# Values estimated by a neural network for possibly hypothetical materials (not first-principles results)

TaTi8Nb10Au (space group P3m1) was studied in ML-r2SCAN+rVV10, where its bulk modulus equals 153 GPa.
Within ML-r2SCAN+rVV10, Cs4TeBr2 (space group I4/mmm) is found to have a bulk modulus of 11.3 GPa.